Surrogate-model predictions

Calculations on a Be_Si substitution next to S replacing a C atom in 3C-SiC with ML-HSE06 (remark: shallow levels aren't counted) yield a +1/0 level relative to the VBM of 0.15 eV.
With surrogate HSE06, we obtain for the Ba_Hf-O_i pair in baddeleyite-type HfO2 a binding energy, neutral complex from neutral partners of 1.6 eV.